Estimated by a model fitted to DFT

Compound; Theory; Remark; Work of separation [J/m²]
Ta(110) in contact with ReB2(10−10); estimated r2SCAN+rVV10; this method has passed no lab check, and failed one on pairs that react; 5.98
Li(110) in contact with ScN(001); estimated r2SCAN+rVV10; this method failed its lab check; 1.14